Surrogate-model predictions

According to ML-DD-r2SCANH with spin-orbit coupling, NaGeSi₂As₃ (space group Pnma) has a predicted bandgap energy of 1.84 eV.
At the ML-r2SCAN+rVV10 level, platinum diselenide (0001) [P-3m1] covered by sodium(110) [Im-3m] (remark: this method failed a lab check) shows a work of separation W_sep of 0.96 J m-2.
According to ML-r2SCAN+U, WF4 (space group Fdd2) has a predicted bandgap energy of 2.17 eV.
According to ML-r²SCAN, MgZrO3 (space group R-3) (at 300 K) has a lattice thermal conductivity κ_l in the absence of isotopic disorder of 8.5 W m⁻¹ K⁻¹.
At the ML-HSE level, HgTlPtF₆ (space group P4₂nm) shows a predicted bandgap energy of 2.41 eV.
At the ML-r²SCAN level, a (110)-oriented ScVPd₂Ga₂ surface (space group Cmmm) shows a WF of 4.13 eV.
At the ML-r²SCAN level, a (001)-oriented SrTiAgSi₂ surface (space group I-4m2) shows a WF of 2.13 eV.
At the ML-r²SCAN level, a (10-10)-oriented Hf₃Zr₂₁Al₁₄Co₂ surface (space group P6/mmm) shows an E_surf of 1.84 J m-2.
According to ML-r²SCAN, a-Ge–Sb–Se (26 at.% Ge, 46 at.% Sb and 28 at.% Se) (remark: a learned potential made the glass) has a static dielectric constant of 32.4.
At the ML-r2SCAN+rVV10 level, I4/mmm Pt2Si(112) on C2/m CoGe(001) (remark: this method failed a lab check) shows a work of separation W_sep of 3.30 J m-2.
At the ML-r2SCAN+rVV10 level, a-Ta–Sb–Se (27 at.% Ta, 49 at.% Sb and 24 at.% Se) (remark: a learned potential made the glass) shows a per-atom formation energy of -0.17 eV per atom.
According to ML-r2SCAN+rVV10, Rh(111) on TiSi(001) (FeB structure) (remark: this method failed a lab check) has a work of separation W_sep of 4.78 J m-2.
According to ML-r2SCAN+rVV10, a (010)-oriented KGaTe₂ surface (space group Pmn2₁) has an E_vac − E_VBM of 3.56 eV.
According to ML-r2SCAN with hybrid band edges, the amorphous B₀.₉Al₀.₁O₁.₅/gallium nitride insulator-semiconductor interface (remark: a learned potential made the glass; this method failed a lab check) has an electron injection barrier of 4.66 eV.
According to ML-r²SCAN, K₄ZnP₁₄ (space group P1) (temperature: 300) has an isotope-pure κ_ph at T = 300 K, averaged over directions (BTE, r2SCAN) of 0.307 W m⁻¹ K⁻¹.
According to ML-HSE, Ag4Zn3Ga (space group P4/mmm) has a predicted bandgap energy of 0.00 eV.
According to ML-r2SCAN with HSE06 band edges, a ScGa₂/cadmium sulfide (0001) stack (remark: this method failed a lab check) has an n-SBH of -0.36 eV.
At the ML model of a dielectric-dependent hybrid+SOC level, LaInO3/KNbO3 on KNbO3(001) (remark: this method failed a lab check) shows a band offset CBM(KNbO₃) − CBM(LaInO₃) of -2.16 eV.
According to ML-r²SCAN, a (10-10)-oriented Ti₂Nb₇AlAu₁₆ surface (space group P-6m2) has an E_surf of 1.59 J m-2.
According to ML-r2SCAN+rVV10 with HSE06 band edges, AgMg(110) on ScPO4(100) (zircon structure) has an n-SBH of 1.44 eV.
According to ML-r2SCAN with HSE06 band edges, a sulfur dopant on a chlorine site in Pb₆LaO₇Cl (space group C2/m) (remark: further charges may be stable) has an acceptor level (1-/0) above E_v of 0.80 eV.
At the ML-HSE level, Ca2CdNCl3 (space group Imm2) shows an electronic dielectric constant of 3.41.
At the ML-r2SCAN+rVV10 level, LaVO₄ (space group P1) shows an isotope-pure κ_ph at T = 300 K, averaged over directions (BTE, r2SCAN) of 2.47 W m⁻¹ K⁻¹.
According to ML-r²SCAN, Zr₃Sc₂ZnFe₄Si₂Ge₄ (space group Pmma) has an average linear thermal expansion coefficient at 300 K of 10.0 ppm/K.
According to ML-RPBE, a (100)-oriented Sc₈Mo₁₂N₁₅ surface (space group P-42₁m) has a RPBE-calculated hydrogen adsorption energy ΔE_H* of -0.75 eV.
At the ML-r²SCAN level, the (01-15) surface of Ti5Tl2C3 (space group R-3m) shows an E_surf of 1.99 J m-2.
According to ML-r2SCAN+rVV10, a-SiAlBOx (Si:Al:B = 51:32:17) (remark: a learned potential made the glass) has a per-atom formation energy of -2.94 eV per atom.
At the ML-HSE level, Co₂OsAuF₁₂ (space group Cmc2₁) shows an electronic dielectric constant of 2.83.
According to ML-r2SCANh, ordered Ga₀.₉₃₇₅Al₀.₀₆₂₅N (space group Im-3m) has an E_form of -0.24 eV per atom.
According to an ML model of a dielectric-dependent hybrid+SOC, the Ag₀.₅K₀.₅TaO₃/silver niobate interface grown on Ba₀.₅Ca₀.₅HfO₃(001) (remark: this method failed a lab check) has a band offset CBM(AgNbO₃) − CBM(K₀.₅Ag₀.₅TaO₃) of -0.70 eV.
According to ML-r²SCAN, Tb₆Zn₃Ga₃Cu₂ (space group C2/m) has a plasma frequency ω_p of 2.26 eV.
At the ML-r2SCAN+rVV10 level, Cu₂InAlTe₄ (space group I-42m) shows a m_e* of 0.181 m0.